Output of a DFT surrogate for materials that may not exist (not simulated directly)

## orthorhombic europium dibromide (Pnnm)
ML-r2SCAN+D4 results
formation enthalpy: -2.3 eV per atom

## Ta2TeS2 (C2/m)
ML-r2SCAN+rVV10 results
plasma frequency: 1.9 eV

## tetragonal CaCoGe (P4/nmm), (001)-oriented surface
ML-r2SCAN results
Ead of H using r²SCAN: -0.1 eV

## Fd-3m Si(110) on Cm AlGa3N4(010) [wurtzite (11-20)]
ML-r2SCAN+rVV10 with HSE06 band edges results
VBM of the film relative to the substrate: 2.1 eV